Neural-network predictions for materials that may not exist

A (010)-oriented surface of InGe₂Sb (Pmmn, no. 59) was studied in ML-r2SCAN+rVV10, where its γ_surf equals 0.69 J m-2.
Within ML-r2SCAN+rVV10, a (013)-oriented surface of Sr₃Pd₄As₄ (Immm, no. 71) is found to have a γ_surf of 0.97 J m-2.